According to ML-r²SCAN, ScNi₃CuB (Pm, No. 6) has a largest atomic moment of 0.200 μB.
At the ML-r²SCAN level, La₅AgSe₈ (I4̄, No. 82) shows a r2SCAN gap without the coupling of 1.74 eV.
At the ML-r2SCAN+rVV10 shifted to the HSE06 gap level, CsK₃Be₄As₂P₂ (I4cm, No. 108) shows an efficiency of an ideal solar cell 0.5 μm thick by direct absorption of 14.6 %.
According to ML-r²SCAN, CuGeAs2 (I-42d) has an absorption of a small sphere in water (400 to 700 nm) of 14.4 μm²/μm³.